Estimated by a model fitted to DFT

According to ML-predicted r²SCAN+rVV10, trigonal CaMg2Sb2(10-11) on TiO2(101) (P4_2/mnm) has a work of separation of 0.98 J/m². At the ML-predicted r²SCAN+rVV10 level, tetragonal CoSn2(110) on delafossite PtCoO2(01-12) shows a work of separation of 1.86 J/m².